Surrogate-model predictions

With ML-predicted r²SCAN+rVV10, we obtain for cubic Mg2Si (111)/wurtz-stannite Cu2MgSiSe4 (010) an ideal work of separation (W_sep) of 0.6 J m⁻².

With ML-predicted r²SCAN+rVV10, we obtain for Mn5Si3-type Y5Si3 (10-10)/tetragonal MoSi2 (101) an ideal work of separation (W_sep) of 3.4 J m⁻².

With ML-predicted r²SCAN+rVV10, we obtain for cubic PtSn2 (110)/cubic LaZn (110) an ideal work of separation (W_sep) of 2 J m⁻².

With ML-predicted r²SCAN+rVV10, we obtain for cubic K2SnCl6 (110)/cubic CdF2 (111) an ideal work of separation (W_sep) of 0.3 J m⁻².

Calculations on monoclinic Ni3Sn4 (001)/cubic PmPo (100) with ML-predicted r²SCAN+rVV10 yield an ideal work of separation (W_sep) of 1.4 J m⁻².

Calculations on A15 W (110)/trigonal BeF2 (10-10) with ML-predicted r²SCAN+rVV10 (remark: this method failed a lab check: work of separation) yield an ideal work of separation (W_sep) of 1 J m⁻².

With ML-predicted r²SCAN+rVV10, we obtain for orthorhombic BiTi8O7 (010)/face-centered cubic Rh (111) an ideal work of separation (W_sep) of 3.7 J m⁻².

Calculations on rock salt-structured LiCl (110) with a Sn (100) overlayer with ML-predicted r²SCAN+rVV10 (remark: this method failed a lab check: a work of adhesion's change between two substrates) yield a separation work of 0.3 J m⁻².

With ML-predicted r²SCAN+rVV10, we obtain for Fm-3m NbC(100) on I4/mcm Fe2B(001) an ideal work of separation (W_sep) of 3.8 J m⁻².

With ML-predicted r²SCAN+rVV10, we obtain for cubic V3Sb (111)/hexagonal Pt2Si3 (0001) an ideal work of separation (W_sep) of 4.1 J m⁻².

Calculations on tetragonal Bi2O2Te (103)/tetragonal Bi2O2Se (103) with ML-predicted r²SCAN+rVV10 yield an ideal work of separation (W_sep) of 1.3 J m⁻².

With ML-predicted r²SCAN+rVV10, we obtain for orthorhombic CuSe2 (010)/rhombohedral perovskite LaCuO3 (01-12) an ideal work of separation (W_sep) of 1 J m⁻².

Calculations on P63/mmc Cr2AlC(10-10) on P63/mmc CrSb(10-10) with ML-predicted r²SCAN+rVV10 yield an ideal work of separation (W_sep) of 1.4 J m⁻².

With ML-predicted r²SCAN+rVV10, we obtain for orthorhombic SrCaSi (001)/tetragonal La2O2Te (102) an ideal work of separation (W_sep) of 0.8 J m⁻².

Calculations on A15 Cr3Si (100)/CrB-type TaB (010) with ML-predicted r²SCAN+rVV10 yield an ideal work of separation (W_sep) of 5.9 J m⁻².

With ML-predicted r²SCAN+rVV10, we obtain for tetragonal Sn (100)/orthorhombic BeSiN2 (100) (remark: this method failed a lab check: work of separation) an ideal work of separation (W_sep) of 1.5 J m⁻².

Calculations on orthorhombic BaMgF4 (010)/orthorhombic LaYO3 (100) with ML-predicted r²SCAN+rVV10 yield an ideal work of separation (W_sep) of 1 J m⁻².

Calculations on hexagonal V2AlC (0001)/cubic Rb2Se (111) with ML-predicted r²SCAN+rVV10 (remark: this method failed a lab check: work of separation) yield an ideal work of separation (W_sep) of 0.5 J m⁻².

With ML-predicted r²SCAN+rVV10, we obtain for P63mc AlN(11-20) on C2/c GdNbO4(010) an ideal work of separation (W_sep) of 2.6 J m⁻².

Calculations on scheelite-structured CaMoO4 (001) with a Tl (0001) overlayer with ML-predicted r²SCAN+rVV10 (remark: this method failed a lab check: a work of adhesion's change between two substrates) yield a separation work of 0.4 J m⁻².

With ML-predicted r²SCAN+rVV10, we obtain for B2 NdHg (100)/cubic Ca (110) an ideal work of separation (W_sep) of 1.7 J m⁻².

Calculations on monoclinic CoGe (100)/rhombohedral AlF3 (01-12) with ML-predicted r²SCAN+rVV10 (remark: this method failed a lab check: work of separation) yield an ideal work of separation (W_sep) of 0.4 J m⁻².

With ML-predicted r²SCAN+rVV10, we obtain for body-centered cubic W (111)/orthorhombic Te2SO7 (110) (remark: this method failed a lab check: work of separation) an ideal work of separation (W_sep) of 2.3 J m⁻².

Calculations on P63/mmc NiSb(10-11) on P63/mmc Ti(10-10) with ML-predicted r²SCAN+rVV10 yield an ideal work of separation (W_sep) of 3.9 J m⁻².